formula & symmetry & functional & estimated bandgap energy [eV] \\
\hline
CuSi2TcNiRh & P-6 & ML-r²SCAN & 0.00 \\
SrSnV2O8 & C2/c & ML-r2SCAN0 & 6.09 \\